1L BiOI/Sn (101) by ML-r2SCAN+rVV10 -> rigid work of separation 0.27 J m-2
Li9Mo13O24 (lithium molybdenum oxide) [C2/m] by ML-r2SCAN+U -> electron effective mass 6.5 mₑ
Rh [Fm-3m], dilute Sb solute by ML-r2SCAN -> heat of solution ΔH_sol from the pure element -0.50 eV
Sr5Ga6Cu4As2 (strontium gallium copper arsenide) [P2/m] by ML-r2SCAN+rVV10 -> predicted energy gap 0.00 eV